Estimated by a model fitted to DFT

{"formula": "cubic Ni(100)/cubic HgF₂(110) junction", "xc": "ML-estimated r2SCAN+rVV10", "remark": "this method failed a lab check: work of separation", "work per unit area to separate the interface into two free surfaces [J m⁻²]": 2.49}
{"formula": "trigonal Si₃N₄(101̄0)/monoclinic LaTaO₄(100) junction", "xc": "ML-estimated r2SCAN+rVV10", "work per unit area to separate the interface into two free surfaces [J m⁻²]": 2.2}
{"formula": "orthorhombic Zr₂Se(010)/trigonal PtTe₂(0001) junction", "xc": "ML-estimated r2SCAN+rVV10", "work per unit area to separate the interface into two free surfaces [J m⁻²]": 1.8}
{"formula": "Pm-3m NbIr3(100) on P63/mmc TlInS2(10-10)", "xc": "ML-estimated r2SCAN+rVV10", "remark": "this method failed a lab check: work of separation", "work per unit area to separate the interface into two free surfaces [J m⁻²]": 2.33}
{"formula": "cubic DyH₂(110)/cubic KCl(110) junction", "xc": "ML-estimated r2SCAN+rVV10", "remark": "this method failed a lab check: work of separation", "work per unit area to separate the interface into two free surfaces [J m⁻²]": 0.39}
{"formula": "P-4m2 Si3Ge(110) [diamond structure (100)] on Pnma CaZrO3(100)", "xc": "ML-estimated r2SCAN+rVV10", "work per unit area to separate the interface into two free surfaces [J m⁻²]": 1.32}
{"formula": "orthorhombic Ni₂Si(100)/orthorhombic Y₃Ge₅(010) junction", "xc": "ML-estimated r2SCAN+rVV10", "work per unit area to separate the interface into two free surfaces [J m⁻²]": 2.83}
{"formula": "Pnma BaCu2Se2(001) on R-3m RbTmO2(10-14)", "xc": "ML-estimated r2SCAN+rVV10", "work per unit area to separate the interface into two free surfaces [J m⁻²]": 0.93}
{"formula": "Pm-3m ScPt(110) on Fm-3m Ir(111)", "xc": "ML-estimated r2SCAN+rVV10", "work per unit area to separate the interface into two free surfaces [J m⁻²]": 4.14}
{"formula": "Sr(111) bonded to Ta₃N₅(110) (pseudobrookite type)", "xc": "ML-estimated r2SCAN+rVV10", "remark": "this method failed its lab check", "reversible work per unit area to separate the interface into two free surfaces [J m⁻²]": 1.49}
{"formula": "Fm-3m Cu(100) on R-3m RbPrSe2(10-11)", "xc": "ML-estimated r2SCAN+rVV10", "remark": "this method failed a lab check: work of separation", "work per unit area to separate the interface into two free surfaces [J m⁻²]": 0.76}
{"formula": "cubic Ni(111)/tetragonal TeO₂(100) junction", "xc": "ML-estimated r2SCAN+rVV10", "remark": "this method failed a lab check: work of separation", "work per unit area to separate the interface into two free surfaces [J m⁻²]": 0.98}